Formula  Functional  Remark  Valence offset (film less substrate) [eV]
MgS(100) deposited on TiS2(0001)  ML-r²SCAN+rVV10 with HSE06 band edges  -  -0.20
SrMg2N2(0001) deposited on Si(100)  ML-r²SCAN+rVV10 with HSE06 band edges  -  -0.94
Si(100) deposited on Bi2In4S9(101), lattice match 2  ML-r²SCAN+rVV10 with HSE06 band edges  -  1.37
CuFeO2(01-12) deposited on orthorhombic BaTiO3(010)  ML-r²SCAN+rVV10 with HSE06 band edges  -  2.14
Cs2ZrCl6(110) deposited on LaCuOSe(100)  ML-r²SCAN+rVV10 with HSE06 band edges  -  -3.79
K2O(110) deposited on Mg2Si(110)  ML-r²SCAN+rVV10 with HSE06 band edges  -  -2.66
NiBr2(0001) deposited on BaCu2O2(100)  ML-r²SCAN+rVV10 with HSE06 band edges  -  -1.53
P63cm GdInO3(10-10) on Pna21 ZnGeN2(010)  ML-r²SCAN+rVV10 with HSE06 band edges  4f levels left out  -1.01
I41/amd GdVO4(110) on Pnma MoO3(100)  ML-r²SCAN+rVV10 with HSE06 band edges  4f levels left out  1.30
TlI(001) deposited on CaZn2As2(10-11)  ML-r²SCAN+rVV10 with HSE06 band edges  -  -1.84
Cu2ZnGeSe4(001) deposited on tetragonal HfO2(001)  ML-r²SCAN+rVV10 with HSE06 band edges  -  4.30
I-42d SiO2(110) on R3m InGaZnO4(11-20)  ML-r²SCAN+rVV10 with HSE06 band edges  -  -1.30
WO3(001) deposited on WSe2(0001)  ML-r²SCAN+rVV10 with HSE06 band edges  -  -2.28
Fm-3m LaP(100) on Cc Ga2Se3(010)  ML-r²SCAN+rVV10 with HSE06 band edges  -  0.78
Li2ZrF6(10-10) deposited on PbBr2(001)  ML-r²SCAN+rVV10 with HSE06 band edges  -  -3.88
I4/mmm Ba2ZnN2(001) on Pm-3m BaSnO3(100)  ML-r²SCAN+rVV10 with HSE06 band edges  -  2.08
ErNiSb(110) deposited on GaAs(111)B  ML-r²SCAN+rVV10 with HSE06 band edges  4f levels left out  0.25
R-3m NaYS2(10-14) on F-43m GaAs(110)  ML-r²SCAN+rVV10 with HSE06 band edges  -  -1.77
ZrOS(100) deposited on BaAgSb(0001)  ML-r²SCAN+rVV10 with HSE06 band edges  -  -3.17
Sr3V2O8(0001) deposited on Se(10-10)  ML-r²SCAN+rVV10 with HSE06 band edges  -  -0.97
P3121 B2O3(01-11) on P4mm BaTiO3(210)  ML-r²SCAN+rVV10 with HSE06 band edges  -  -1.50
In6S7(001) deposited on cubic GaN(110)  ML-r²SCAN+rVV10 with HSE06 band edges  -  1.55
SiO2(001) (P4_12_12) deposited on InGaAs2(100) [zincblende (110)]  ML-r²SCAN+rVV10 with HSE06 band edges  -  -3.77
K3Sb(0001) deposited on InS(101)  ML-r²SCAN+rVV10 with HSE06 band edges  -  0.94